Output of a DFT surrogate

formula & space group & functional & remark & largest sphere-integrated spin magnetisation [μB] \\
\hline
uranium silver germanide UAgGe & P6$_{3}$/mmc, #194 & ML-r2SCAN & - & 2.72 \\
Sc2Ti2MnGe & P-1 & ML-r2SCAN & - & 3.08 \\
Sc-Mn-Bi compound Sc$_{8}$MnBi$_{2}$ & Immm, #71 & ML-r2SCAN & - & 2.70 \\
MnB$_{2}$S$_{4}$ & P$\bar{4}$2m, #111 & ML-r2SCAN+rVV10 & - & 3.94 \\
Fe4Mn2Al3C3 & C2/c & ML-r2SCAN & - & 2.41 \\
zinc ruthenium silicide ZnRu$_{4}$Si$_{3}$ & P4/mmm, #123 & ML-r2SCAN & - & 0.31 \\
FeLaO(PO$_{4}$) & P2$_{1}$/c, #14 & ML-r2SCAN+U & - & 3.35 \\
Zr$_{2}$MnSn$_{3}$Ge$_{8}$O$_{24}$ & P4/nbm, #125 & ML-r2SCAN+U & - & 4.27 \\
Sr$_{7}$Ho$_{24}$MgFe$_{7}$Co & Pm$\bar{3}$m, #221 & ML-r2SCAN & 4f moments left out & 2.07 \\
CrAs$_{2}$Te$_{2}$Se$_{4}$ & P1, #1 & ML-r2SCAN+rVV10 & - & 2.96 \\
tantalum nickel telluride TaNi$_{2}$Te$_{3}$ & P2$_{1}$/m, #11 & ML-r2SCAN+rVV10 & - & 0.31 \\
nickel yttrium oxide NiY$_{3}$O$_{6}$ & P6$_{3}$22, #182 & ML-r2SCAN & - & 1.09 \\
InRuTeO6 & P312 & ML-r2SCAN & - & 0.85 \\
Mn-Ru-Ga compound MnRu$_{5}$Ga$_{6}$ & Immm, #71 & ML-r2SCAN & - & 3.61 \\
Mn$_{6}$Si$_{2}$Sn$_{3}$GeO$_{18}$ & P3, #143 & ML-r2SCAN+U & - & 4.22 \\
Ni-Ta-Ir compound Ni$_{6}$TaIr$_{5}$ & Cmmm, #65 & ML-r2SCAN & - & 0.51 \\
FeNi2Cu4 & R-3m & ML-r2SCAN & - & 2.96 \\
V-Nb-Ni compound V$_{12}$Nb$_{3}$Ni & Pmmm, #47 & ML-r2SCAN & - & 0.67 \\
rubidium cobalt gold oxide Rb$_{4}$CoAuO$_{5}$ & Cmcm, #63 & ML-r2SCAN+U & - & 2.76 \\
gadolinium rhenium oxide Gd$_{2}$ReO$_{5}$ & P4/n, #85 & ML-r2SCAN & - & 7.00 \\
Sc-Be-Cr-Ni compound Sc$_{3}$BeCr$_{3}$Ni & Cmmm, #65 & ML-r2SCAN & - & 2.89 \\
Co-Ir-Ga compound CoIr$_{6}$Ga & C2/m, #12 & ML-r2SCAN & - & 1.99 \\
Zr-Fe-Ir compound Zr$_{5}$FeIr$_{3}$ & P$\bar{6}$2m, #189 & ML-r2SCAN & - & 1.80 \\
La-Cr-V compound La$_{2}$CrV$_{6}$ & Fm$\bar{3}$m, #225 & ML-r2SCAN & - & 2.17 \\